Properties predicted by machine learning for real and hypothetical materials (not simulated directly)

We ran ML-r²SCAN on SrCrMoTe$_{4}$ [P1] and found that its cohesive energy is 3.54 eV atom⁻¹.